Surrogate-model predictions for possibly hypothetical materials (not first-principles results)

Compound; Space group; Case; Method; Remark; Result
SiO2(001) (P43212)/trigonal BeF2(10-11) heterojunction; -; -; ML-r2SCAN+rVV10 with HSE06 band edges; -; band offset VBM(SiO2) − VBM(BeF2) 2.21 eV
AlxGa1−xAs (x = 0.8125)/ZnS1−xSex (x = 0.5625) interface on a (001) In0.535Al0.465As substrate; -; -; ML-HSE06 + spin-orbit coupling; this method failed a lab check; band offset VBM(Al0.8125Ga0.1875As) − VBM(ZnS0.4375Se0.5625) 0.59 eV
ordered Zn0.75Cd0.25O; Pm-3m; -; ML-r2SCANh; without LO-TO splitting; ω_max(Γ) 420 cm-1
ML GeSe supported on Ru(11-20); -; -; ML-r2SCAN+rVV10 with HSE06 band edges; this method failed a lab check; n-type barrier height 0.86 eV
Fm-3m SnTe(100) on Fd-3m Si(110); -; -; ML-r2SCAN+rVV10; this method failed a lab check; separation work 1.29 J/m2
HfGd2S5; Pnma; Nb_Hf center, Δμ at the growth limit of lowest defect ΔHf; ML-r2SCAN with HSE06 band edges; further charges may be stable; formation energy for EF in the middle of the band gap 0.54 eV
a-Nb-Hf-Mg-O (cation ratio Nb:Hf:Mg = 54:38:8); -; -; ML-r2SCAN; a learned potential made the glass; static relative permittivity 20.0
Ga2Ir2Mn3Ti; P-4m2; -; ML-r2SCAN; -; ωp 2.55 eV
KTa3O8; Cmcm; K vacancy, in the growth that favours it most; ML-r2SCAN with HSE06 band edges; further charges may be stable; formation energy for EF in the middle of the band gap 0.88 eV
rhombohedral NiS(11-20) on top of cubic TlBr(110), lattice match 3; -; -; ML-r2SCAN+rVV10 with HSE06 band edges; this method failed a lab check; n-type barrier height 0.77 eV
LaNaSe2; R-3m; (0001) surface plane, from the bulk band edges; ML-HSE06; -; ionization energy 4.36 eV
CoSn2/InGaAs2(001) Schottky contact; -; -; ML-r2SCAN with HSE06 band edges; this method failed a lab check; n-type barrier height -0.01 eV
tetragonal Hf2Si(001) with an orthorhombic PbO(100) overlayer; -; -; ML-r2SCAN+rVV10; this method failed a lab check; separation work 1.58 J/m2
Hg7Ti6; R-3m; -; ML-PBEsol; -; modulus of rigidity (G) 40.9 GPa
Bi2BaB4O10; P21/c; vanadium at the Bi position; ML-HSE06; further charges may be stable; (0/1-) charge transition level above the VBM 3.14 eV
amorphous SiO2/HfO2 with an oxide layer of 75% Mo and 25% B; -; -; ML-r2SCAN; "a learned potential made the glass; this method failed a lab check; the HfO2 is largely crystalline"; threshold voltage shift -0.229 V
amorphous Zn80Bi12Ti8 oxide; -; -; ML-r2SCAN+rVV10; a learned potential made the glass; formation energy per atom -1.70 eV/atom
Au4Ag4Ba3; Immm; (107) surface plane; ML-r2SCAN; -; work function φ 3.02 eV
RbMg2BPbSe5; P63/mmc; -; ML-r2SCAN+rVV10; -; ΔHf -1.00 eV/atom
ZrTiBi; P4/nmm; -; ML-r2SCAN+rVV10; -; estimated band gap Eg 0.00 eV
cubic La2Zr2O7(110) with an orthorhombic RuAl2(111) overlayer; -; -; ML-r2SCAN+rVV10; this method failed a lab check; separation work 1.11 J/m2
SrNb2O4; Pbcm; -; ML-r2SCAN; -; isotropic average of the lattice thermal conductivity tensor at room temperature without isotopic disorder (phonon Boltzmann equation, r2SCAN meta-GGA) 20.8 W/m·K
a-As-Ge (43 at.% Ge, balance As); -; -; an ML model of a learned potential; -; mass per unit volume 4.83 g/cm3
CdY2Ge2; P4/mbm; (221) surface plane; ML-r2SCAN; -; surface energy γ 1.17 J/m2